Approximate values from a learned model (not simulated directly)

| formula | functional | remark | E-modulus [GPa] |
|---|---|---|---|
| a-As58Ga26Se16 | ML-r2SCAN+rVV10 | a learned potential made the glass | 44.1 |
| a-ZnO-MgO-SnO2 (molar ratio 36:34:30) | ML-r2SCAN+rVV10 | a learned potential made the glass | 119 |
| a-Hf0.81Y0.19O0.86N0.7 | ML-r2SCAN+rVV10 | a learned potential made the glass | 150 |
| a-S84Sb11Zr5 | ML-r2SCAN+rVV10 | a learned potential made the glass | 13.9 |
| In75La25 amorphous alloy | ML-r2SCAN+rVV10 | a learned potential made the glass | 48.2 |
| a-Te61As27La12 | ML-r2SCAN+rVV10 | a learned potential made the glass | 22.3 |
| Co53Al23Ta18Fe6 amorphous alloy | ML-DFT-r2SCAN | a learned potential made the glass; the modulus is about 15% above a fully relaxed glass's | 164 |
| amorphous Ga30Ge29Sn22Zn19 oxide | ML-r2SCAN+rVV10 | a learned potential made the glass | 99 |
| a-La2O3-Al2O3-HfO2 (molar ratio 32.8:31.1:36.1) | ML-r2SCAN+rVV10 | a learned potential made the glass | 104 |
| a-N13Si87 (ρ = 2.411 g/cm³) | ML-r2SCAN+rVV10 | a learned potential made the glass | 128 |
| a-TiO2-B2O3-SiO2 (molar ratio 70.1:14.9:14.9) | ML-r2SCAN+rVV10 | a learned potential made the glass | 85 |
| amorphous Ge29Si10Se34Te27 | ML-r2SCAN+rVV10 | a learned potential made the glass | 20.4 |